crystal, method, remark, result
In0.8125Ga0.1875As0.9375P0.0625/In0.25Al0.75As0.25P0.75 on InP0.8125Sb0.1875(001), ML-HSE06 with spin–orbit coupling, this method failed a lab check, valence band offset ΔEv (positive if lower in In₀.₂₅Al₀.₇₅As₀.₂₅P₀.₇₅) 0.32 eV
Hg0.5Cd0.5Te/Hg0.125Cd0.875Se0.0625Te0.9375 on CdTe(110), ML-HSE06 with spin–orbit coupling, this method failed a lab check, valence band offset ΔEv (positive if lower in Hg₀.₁₂₅Cd₀.₈₇₅Se₀.₀₆₂₅Te₀.₉₃₇₅) 0.20 eV
InₓGa₁₋ₓAs (x = 0.5625)/In₀.₅Al₀.₃₁₂₅Ga₀.₁₈₇₅As heterostructure (substrate: In₀.₅₆₂₅Ga₀.₄₃₇₅As(001)), ML-HSE06 with spin–orbit coupling, this method failed a lab check, valence band offset ΔEv (positive if lower in In₀.₅Al₀.₃₁₂₅Ga₀.₁₈₇₅As) 0.17 eV
Si₁₋ₓSnₓ (x = 0.03125)/Si₁₋ₓGeₓ (x = 0.5) heterostructure (substrate: Si₀.₂₅Ge₀.₇₅(110)), ML-HSE06 with spin–orbit coupling, this method failed a lab check, valence band offset ΔEv (positive if lower in Si₀.₅Ge₀.₅) -0.21 eV